Estimates from a network trained on simulations for known or invented materials (not first-principles results)

Q: What does ML-r2SCAN give for the (010) surface of Ti3MoC2 (Imma)?
A: The E_vac − E_F is 3.67 eV.

Task: estimate the ML-r²SCAN with hybrid band edges result for amorphous Ge0.6Lu0.4O1.8 on Ge (remark: a learned potential made the glass; this method failed a lab check).
Answer: band offset CBM(Ge0.6Lu0.4O1.8) − CBM(Ge) 1.76 eV

Task: estimate the ML model of a dielectric-dependent hybrid + SOC result for the sodium antimonate–PbHf0.25Zr0.75O3 heterointerface grown on SrTiO3(001) (remark: this method failed a lab check).
Answer: band offset CBM(PbZr0.75Hf0.25O3) − CBM(NaSbO3) 1.46 eV

Q: What does ML-HSE06 give for Bi-site Te (TeBi) in Bi2SbAsO8 (P-1) (remark: further charges may be stable)?
A: The donor level (+1/0) above E_v is 3.11 eV.

Task: estimate the ML-r²SCAN+rVV10 result for BaSn(PO4)2 (C2/m).
Answer: modulus of rigidity (G) 45.3 GPa

Q: What does ML-HSE06 give for Al3As2P (Cc)?
A: The predicted bandgap energy is 2.14 eV.

Q: What does ML-HSE06 give for Fr3AgCd2Br8 (P-3m1)?
A: The predicted bandgap energy is 3.49 eV.

Task: estimate the ML-r2SCAN result for amorphous La48Hf41Si11 oxynitride with 26% N (remark: a learned potential made the glass).
Answer: ε_s 22.3

Task: estimate the ML-r2SCAN result for CaNb2O3(VO4)2 (R-3c).
Answer: direction-averaged phonon thermal conductivity of the isotopically pure crystal at 300 K from the Boltzmann transport equation with r2SCAN 2.07 W m-1 K-1

Q: What does an ML model of a learned potential give for a-(SiO2)0.588(MgO)0.342(Al2O3)0.07?
A: The density ρ is 2.51 g/cm^3.

Q: What does ML-r²SCAN+rVV10 give for a-Sn33Ge29Te24Se14 (remark: a learned potential made the glass)?
A: The density ρ is 5.66 g/cm^3.

Task: estimate the ML-RPBE result for the (001) face of CeAl13Co3Pd6 (C2/m).
Answer: energy of hydrogen adsorption with the revised Perdew–Burke–Ernzerhof (RPBE) functional -0.33 eV